Formula & Symmetry & System & Method & Remark & Result \\
\hline
monolayer PbI2 on VN(100) & - & - & ML-r2SCAN+rVV10 with HSE06 band edges & this method failed a lab check & electron Schottky barrier -0.3 eV \\
GaSc2Te & P63/mmc, #194 & - & ML-r2SCAN, quasi-harmonic to first order & - & r²SCAN orientation-averaged coefficient of linear thermal expansion at 300 K 13 ppm/K \\
Sc2CF2 & P-3m1, #164 & In substituting for C (In_C), in the growth limit that most favours this defect & ML-r2SCAN+rVV10 with HSE06 band edges & further charges may be stable & defect formation energy E^f for a mid-gap Fermi level 4.0 eV \\
CsHgF2Cl & P4/mmm & - & ML-r2SCAN+rVV10 & - & estimated E_gap 0.9 eV \\
HfLa2N3 & C2/c, #15 & - & ML-DFT (r2SCAN) & - & resistivity ρ at 300 K 62 μΩ-cm \\
Pd3Hf & Pmmn, #59 & - & ML-DFT (r2SCAN) & - & formation energy per atom -0.8 eV atom⁻¹ \\
C13H13F3O2 & P-1, #2 & - & ML-r2SCAN+rVV10 & - & hole eff. mass 12 mₑ \\
amorphous Ti58Ge42 oxynitride with 21% N & - & - & ML-DFT (r2SCAN) & a learned potential made the glass & energy of formation (E_form) -2.2 eV atom⁻¹ \\
HfNi2Ga contact to GaAs(001) & - & - & ML-DFT (r2SCAN) & - & specific interfacial energy 0.7 J/m² \\
In2ZnO2F4 & Pmc21, #26 & - & ML-r2SCAN+rVV10 & - & bulk modulus B_0 122 GPa \\
Pt2Ga4InMnCa2 & Fmm2, #42 & - & ML-DFT (r2SCAN) & - & modulus of rigidity (G) 34 GPa \\
tetragonal AgTcO4(001) covered by cubic MgPd(100) & - & - & ML-r2SCAN+rVV10 with HSE06 band edges & this method failed a lab check & electron Schottky barrier 0.1 eV \\
InC & P-3m1, #164 & C vacancy hopping, path: the easiest & ML-r2SCAN on a learned potential's paths & - & barrier height for migration 2.1 eV \\
tetragonal SrMoO4(001) with a cubic BP(110) overlayer & - & - & ML-r2SCAN+rVV10 & this method failed a lab check & work of interfacial separation 0.8 J/m² \\
Ti4Mn3CaO12 & Im-3, #204 & pair of Mn_Ti and Ti_Mn antisite defects, charge: 0 & ML-r2SCAN+U & - & ΔE for site exchange of a nearby atom pair 0.7 eV \\
Sb in Ti at 850 K & - & - & ML-DFT (r2SCAN) & - & intergranular segregation free energy -0.3 eV \\
barium gadolinium tantalate & C2, #5 & - & ML-DFT (r2SCAN) & - & m_e* 0.8 mₑ \\
SrHf0.75Sn0.25O3/PbSnO3 heterojunction on a (001) PbSnO3 substrate & - & - & an ML model of a dielectric-dependent hybrid with spin–orbit coupling & this method failed a lab check & conduction band offset E_c(PbSnO3) − E_c(SrHf0.75Sn0.25O3) -2.5 eV \\
Al2CdSiSb4 & I-42m, #121 & - & ML-r2SCAN+rVV10 & - & formation energy per atom -0.1 eV atom⁻¹ \\
IrCa & R-3m, #166 & - & ML-r2SCAN+rVV10 & - & bulk modulus B_0 54 GPa \\
a-Si0.87B0.13O1.2N0.49 & - & - & ML-r2SCAN+rVV10 & a learned potential made the glass & formation energy relative to the pure elements -2.3 eV atom⁻¹ \\
GaInSb2 & P-4m2, #115 & Sb antisite on the In site (Sb_In) & ML-DD-RSH-CAM & further charges may be stable & trap level E_t − E_v (0/1+) 0.5 eV \\
Im-3m W(110) on Fm-3m Li2O(111), fit 2 & - & - & ML-r2SCAN+rVV10 with HSE06 band edges & this method failed a lab check & electron Schottky barrier 4.9 eV \\
GaY8Ge5 & I-4, #82 & - & ML-DFT (r2SCAN) & - & bulk modulus B_0 68 GPa \\